{"compound": "C2H4N8O2Rb2", "space_group": "P2_1/c", "method": "ML-r²SCAN+rVV10", "mean electron mass [m_e]": 7.3}
{"compound": "In3Ni/a-ZrO2, with 4.5 O/nm² at the interface", "method": "ML-r2SCAN", "remark": "a learned potential made the glass", "unrelaxed work of separation [J/m²]": 2.33}
{"compound": "silver(I) disulfate", "space_group": "C2/m", "method": "ML-r2SCAN", "hole mass [m_e]": 2.37}
{"compound": "Li5ScO4", "space_group": "R-3", "method": "ML-r2SCAN", "energy of formation [eV/atom]": -2.46}
{"compound": "Y4Pd3Cu (150) surface", "space_group": "Pmm2", "method": "ML-r2SCAN", "work function [eV]": 3.27}
{"compound": "WN (10-10) with a Mg (0001) overlayer", "method": "ML-r²SCAN+rVV10", "remark": "this method failed a lab check", "work of separation [J/m²]": 1.71}
{"compound": "CsTl3Se2 (010) surface", "space_group": "C2/m", "system": "from the bulk band edges", "method": "ML-r2SCAN", "ionization energy [eV]": 3.85}
{"compound": "Ca2SiSe4", "space_group": "P2_1/c", "method": "ML-r²SCAN+rVV10", "hole mass [m_e]": 1.37}